Surrogate-model predictions

P42/mnm IrO2(100) on Pnma Pd3B(001) by estimated r2SCAN+rVV10 -> work of separation 2.43 J/m²
film of YPd3 (111) on Cu2CdGeSe4 (103) by estimated r2SCAN+rVV10 (remark: this method failed a lab check: work of separation) -> work of separation 1.73 J/m²
film of SrHg (110) on Al (100) by estimated r2SCAN+rVV10 -> work of separation 1.63 J/m²
film of PtSn2 (110) on Ti3O (0001) by estimated r2SCAN+rVV10 -> work of separation 3.1 J/m²
film of NbAs (001) on Pd7Se4 (010) by estimated r2SCAN+rVV10 -> work of separation 3.63 J/m²
I-42d CuPN2(100) on Fm-3m Cs2TeBr6(111) by estimated r2SCAN+rVV10 -> work of separation 0.46 J/m²
film of In (110) on B (01-12) by estimated r2SCAN+rVV10 (remark: this method failed a lab check: work of separation) -> work of separation 2.22 J/m²
film of Ti6Ge5 (010) on Sr2Si (001) by estimated r2SCAN+rVV10 (remark: this method failed a lab check: work of separation) -> work of separation 1.67 J/m²
film of TaB (001) on La2O2Te (101) by estimated r2SCAN+rVV10 (remark: this method failed a lab check: work of separation) -> work of separation 1.44 J/m²
film of CuAu (110) on Sc5Si3 (0001) by estimated r2SCAN+rVV10 -> work of separation 3.28 J/m²
film of BiAlO3 (11-20) on NiSi3P4 (102) by estimated r2SCAN+rVV10 -> work of separation 1.98 J/m²
film of V (110) on Nb3Pt (111) by estimated r2SCAN+rVV10 -> work of separation 4.61 J/m²
film of BeO (10-10) on SrS (100) by estimated r2SCAN+rVV10 -> work of separation 1.21 J/m²
film of SrPd2 (100) on ZnAs2 (100) by estimated r2SCAN+rVV10 (remark: this method failed a lab check: work of separation) -> work of separation 1.61 J/m²
R-3m RbNdO2(0001) on Pmn21 Ag3PS4(010) by estimated r2SCAN+rVV10 -> work of separation 0.5 J/m²
film of Pd (100) on Na (100) by estimated r2SCAN+rVV10 -> work of separation 1.91 J/m²
film of HfIr3 (110) on LaRh2 (111) by estimated r2SCAN+rVV10 -> work of separation 3.9 J/m²
film of NbB2 (10-11) on TaRu (101) by estimated r2SCAN+rVV10 -> work of separation 4.27 J/m²
film of Ir (111) on Si-terminated Mo3Si (110) by estimated r2SCAN+rVV10 (remark: this method has passed no lab check, and failed one on pairs that react) -> work of separation 4.87 J/m²
film of LiGa (110) on Nb2O5 (100) by estimated r2SCAN+rVV10 (remark: this method failed a lab check: work of separation) -> work of separation 1.37 J/m²
Fm-3m DyH2(111) on I4/mmm K2UO4(001) by estimated r2SCAN+rVV10 (remark: this method failed a lab check: work of separation) -> work of separation 0.56 J/m²
film of BaNbO3 (110) on CrN (100) by estimated r2SCAN+rVV10 (remark: this method failed a lab check: work of separation) -> work of separation 1.35 J/m²
film of ZrRu (100) on KAs (001) by estimated r2SCAN+rVV10 (remark: this method failed a lab check: work of separation) -> work of separation 2.66 J/m²
film of Ni (100) on ScTaO4 (010) by estimated r2SCAN+rVV10 (remark: this method failed a lab check: work of separation) -> work of separation 1.53 J/m²
film of Mo2N (001) on fcc Co (100) by estimated r2SCAN+rVV10 -> work of separation 3.73 J/m²
film of MoP (0001) on Cu (111) by estimated r2SCAN+rVV10 -> work of separation 4.04 J/m²
I4/mmm WSi2(001) on R-3m YOF(0001) by estimated r2SCAN+rVV10 (remark: this method failed a lab check: work of separation) -> work of separation 0.51 J/m²
film of NdSb (100) on PrMg2 (111) by estimated r2SCAN+rVV10 -> work of separation 1.47 J/m²
Fm-3m TaN(100) on Pm-3m ZrRh3(100) by estimated r2SCAN+rVV10 -> work of separation 3.98 J/m²
film of NbTe4 (100) on AgScSe2 (0001) by estimated r2SCAN+rVV10 (remark: this method failed a lab check: work of separation) -> work of separation 0.8 J/m²
film of BaSnF6 (01-12) on BaTe (100) by estimated r2SCAN+rVV10 -> work of separation 0.42 J/m²
Pm-3m LiTl(100) on Pbcn W2C(111) by estimated r2SCAN+rVV10 -> work of separation 2.64 J/m²